Machine-learning estimates, not calculations

| Crystal | Functional | Remark | Work of separation W_sep [J/m2] |
|---|---|---|---|
| P63/mmc CuS(0001) on Im-3m K(100) | surrogate r²SCAN+rVV10 | - | 1.53 |
| tetragonal MgH2 (101) with a tetragonal CaO2 (001) overlayer | surrogate r²SCAN+rVV10 | - | 0.44 |
| tetragonal BaAu2O4 (101) with an orthorhombic Ti3B4 (001) overlayer | surrogate r²SCAN+rVV10 | this method failed a lab check: work of separation | 4.34 |
| hexagonal Dy (10-11) with a cubic Nb3Ge (111) overlayer | surrogate r²SCAN+rVV10 | - | 3.05 |
| A15 Nb3Au (110) with a hexagonal Ti2AlC (0001) overlayer | surrogate r²SCAN+rVV10 | - | 4.25 |
| NaCl-type NaH (100) with a trigonal Sc2C (0001) overlayer | surrogate r²SCAN+rVV10 | this method failed a lab check: work of separation | 1.04 |
| cotunnite-type BaH2 (100) with a L12-ordered CuAu3 (111) overlayer | surrogate r²SCAN+rVV10 | this method failed a lab check: work of separation | 1.33 |
| Pbam Y4C5(110) on I41/a SrZnF4(112) | surrogate r²SCAN+rVV10 | this method failed a lab check: work of separation | 1.68 |